# Predictions of a model fitted to DFT for possibly hypothetical materials (not simulated directly)

compound  space group  case  functional  VBM depth below vacuum [eV]
Sc2HgO4(100) surface  Fd-3m  -  ML-r²SCAN  5.60
Cu2Sr8Na3Si4I2Cl3(11-23) surface  R-3m  -  ML-r²SCAN+rVV10  2.74
Ba2CaSb2  Pnma  (100) surface  ML-r²SCAN+rVV10  3.14
CdSr3O4(100) surface  I4/mmm  -  ML-r²SCAN  3.69
V2Ca3O6(11-22) surface  P6_3/mcm  -  ML-r²SCAN  2.87
YCd2AsS2(100) surface  Cmc2_1  -  ML-r²SCAN+rVV10  5.60
potassium triniobate (KNb3O8)  Pmmn  (010) face  ML-r²SCAN  5.73
Zr2SiN4(0001) surface  P6_3/mmc  -  ML-r²SCAN  6.07
AgAlSbP2(010) surface  C2/c  -  ML-r²SCAN  4.95
SrPtO2Br  Cmcm  (010) surface  ML-r²SCAN  5.69
GaZnNOF6(100) surface  Pnma  -  ML-r²SCAN+rVV10  7.90
NbGaSr2O6(210) surface  I4/m  -  ML-r²SCAN  5.97